* monoclinic Ca2NbVO6 in P2_1/c: ML-r2SCAN+U enthalpy of formation -3.2 eV/atom
* Er3Au3Sb4 in I-43d: ML-r2SCAN enthalpy of formation -0.9 eV/atom
* Cs2CuBr5 in P1: ML-r2SCAN+rVV10 enthalpy of formation -1.2 eV/atom
* Ta10Sb5As2I in Pm: ML-r2SCAN+rVV10 enthalpy of formation -0.3 eV/atom
* orthorhombic Sr2PMoO6 in Cmmm: ML-r2SCAN+U enthalpy of formation -2.8 eV/atom
* monoclinic Rb2Na2IrO4 in C2: ML-r2SCANh enthalpy of formation -1.4 eV/atom
* tetragonal Ba4AgN in I4/mmm: ML-PBEsol enthalpy of formation -0.3 eV/atom
* MnSi5Pt12W4 in P21/m: ML-r2SCAN enthalpy of formation -0.5 eV/atom
* monoclinic Y2Rh2Sn3 in C2/m: ML-r2SCAN enthalpy of formation -0.8 eV/atom
* tetragonal Hf2Rh6H in P-4m2: ML-r2SCAN enthalpy of formation -0.7 eV/atom
* tetragonal Ba8As5S2 in I4/mmm: ML-r2SCANh enthalpy of formation -1.7 eV/atom
* K3NaAg2H6 in P-3m1: ML-r2SCAN enthalpy of formation -0.2 eV/atom
* rhombohedral AcTiAsO2 in R3m: ML-r2SCAN enthalpy of formation -2.8 eV/atom
* trigonal BaSiAs2O6 in P-3m1: ML-HSE06 enthalpy of formation -2.1 eV/atom
* orthorhombic AuGeTe in Pmn2_1: ML-r2SCAN enthalpy of formation 0.0 eV/atom
* tetragonal H3Ta(O2)4 in I-42m: ML-r2SCAN enthalpy of formation -1.3 eV/atom
* Li3CuMn2As2O12 in P-1: ML-r2SCAN enthalpy of formation -1.8 eV/atom
* triclinic Li15W4O20 in P-1: ML-r2SCAN+U enthalpy of formation -2.3 eV/atom
* trigonal Ca4Fe2OsWO12 in P3m1: ML-r2SCAN enthalpy of formation -2.4 eV/atom
* La6MnGa6Ir6Pd12 in P4/nmm: ML-r2SCAN enthalpy of formation -0.8 eV/atom
* tetragonal NTi4Co5 in P4/mmm: ML-r2SCAN+rVV10 enthalpy of formation -0.6 eV/atom
* orthorhombic PbGeSe2 in Pmc2_1: ML-r2SCANh enthalpy of formation -0.4 eV/atom
* In4GeSe2 in Cmcm: ML-r2SCAN+rVV10 enthalpy of formation -0.3 eV/atom
* rhombohedral Zn8Rh15ScS32 in R-3m: ML-r2SCAN enthalpy of formation -0.8 eV/atom